Surrogate-model predictions

At the estimated HSE06 hybrid DFT level, the Zr-La pair (Zr_Hf–La_Zr) in ordered Hf0.5Zr0.5O2 (Pc, no. 7) (alloy with ordered site occupancy) (remark: shallow levels aren't counted) shows an E(-2/-3) - E_VBM of 5.48 eV.

At the ML-estimated HSE06 hybrid DFT level, Sr on Hf's site next to interstitial Fe in HfO2 (Pca21) (remark: shallow levels aren't counted) shows an E(0/-1) - E_VBM of 3.07 eV.